Machine-learning estimates, not calculations

We ran ML-HSE06 hybrid DFT on a substitutional W impurity at the Ga site complexed with a substitutional S impurity at the N site in wurtzite GaN and found that its binding energy Eb (positive = bound) for n-type limit, EF = Ec is 0.49 eV.

When Be on Al's site next to Fe on Al's site in wurtzite AlN in P63mc is calculated with estimated HSE06 hybrid DFT, the binding energy Eb (positive = bound) for p-type limit, EF = Ev is 0.14 eV.

When the Na interstitial complexed with a substitutional N impurity at the O site in bixbyite In2O3 in Ia-3 is calculated with surrogate HSE06 hybrid DFT, the binding energy Eb (positive = bound) for neutral pair from neutral constituents is 1.17 eV.

We ran ML-HSE06 hybrid DFT on Sn on Mg's site next to interstitial Na in MgO in Fm-3m and found that its binding energy Eb (positive = bound) for (Sn_Mg–Na_i)^3+ from Sn_Mg^2+ + Na_i^+ is -0.85 eV.

When the H interstitial complexed with the H interstitial in zinc-blende GaAs in F-43m is calculated with ML-estimated HSE06 hybrid DFT, the binding energy Eb (positive = bound) for neutral pair from neutral constituents is 2.78 eV.

We ran ML-estimated HSE06 hybrid DFT on B on Cd's site next to Mo on Cd's site in zinc-blende CdTe in F-43m and found that its binding energy Eb (positive = bound) for (B_Cd–Mo_Cd)^2+ from B_Cd^+ + Mo_Cd^+ is -0.15 eV.

We ran ML-HSE06 hybrid DFT on the H interstitial complexed with a substitutional Hf impurity at the Sn site in α-SnO and found that its binding energy Eb (positive = bound) for neutral pair from neutral constituents is 0.15 eV.

When the Cu interstitial complexed with a substitutional P impurity at the O site in quartz (SiO2) in P3_221 is calculated with ML-estimated HSE06 hybrid DFT, the binding energy Eb (positive = bound) for neutral pair from neutral constituents is 4.49 eV.

We ran ML-predicted HSE06 hybrid DFT on Ge on C's site next to K on C's site in C in Fd-3m and found that its binding energy Eb (positive = bound) for (Ge_C–K_C)^- from Ge_C^0 + K_C^- is 2.07 eV.

When C on N's site next to Sn on Si's site in β-Si3N4 in P63/m is calculated with estimated HSE06 hybrid DFT, the binding energy Eb (positive = bound) for (C_N–Sn_Si)^+ from C_N^+ + Sn_Si^0 is 0.32 eV.

When Al on Si's site next to interstitial Mn in Si2N2O in Cmc21 is calculated with ML-estimated HSE06 hybrid DFT, the binding energy Eb (positive = bound) for neutral pair from neutral constituents is 4.22 eV.

We ran ML-estimated HSE06 hybrid DFT on Zr on Sn's site next to interstitial F in rutile SnO2 in P42/mnm and found that its binding energy Eb (positive = bound) for (Zr_Sn–F_i)^- from Zr_Sn^0 + F_i^- is 0.47 eV.

We ran estimated HSE06 hybrid DFT on a substitutional Zn impurity at the Mo site complexed with a substitutional K impurity at the Mo site in 2H-MoS2 in P6_3/mmc and found that its binding energy Eb (positive = bound) for (K_Mo–Zn_Mo)^0 from K_Mo^0 + Zn_Mo^0 is 1.86 eV.

We ran estimated HSE06 hybrid DFT on a substitutional Na impurity at the In site complexed with a substitutional Hf impurity at the In site in Ga1 In1 O4 Zn1 in P2/m (long-range-ordered alloy) and found that its binding energy Eb (positive = bound) for (Hf_In–Na_In)^+ from Hf_In^+ + Na_In^0 is 0.29 eV.

When the Cu interstitial complexed with the Cu interstitial in zinc-blende Si0.5Ge0.5 in F-43m (long-range-ordered alloy) is calculated with estimated HSE06 hybrid DFT, the binding energy Eb (positive = bound) for neutral pair from neutral constituents is 1.06 eV.

When Ge on Si's site next to Pt on Si's site in diamond cubic Si in Fd-3m is calculated with ML-HSE06 hybrid DFT, the binding energy Eb (positive = bound) for (Ge_Si–Pt_Si)^- from Ge_Si^0 + Pt_Si^- is 0.01 eV.